Machine-learning estimates, not calculations

{"formula": "film of P6_3/mmc PdTe(10-11) on Im-3m Ta(110)", "xc": "ML-r²SCAN+rVV10", "work of separation per unit area [J/m2]": 3.05}
{"formula": "Pm-3m CoGa(110) on P63/mmc C(0001)", "xc": "ML-r²SCAN+rVV10", "work of separation per unit area [J/m2]": 0.35}
{"formula": "film of I4_1/amd Mo2N(001) on P4/mmm TiAlN2(001) [rock salt (100)]", "xc": "ML-r²SCAN+rVV10", "work of separation per unit area [J/m2]": 4.35}
{"formula": "film of Pm-3m BaNbO3(100) on Pm-3m KTaO3(100)", "xc": "ML-r²SCAN+rVV10", "remark": "this method failed a lab check: work of separation", "work of separation per unit area [J/m2]": 1.36}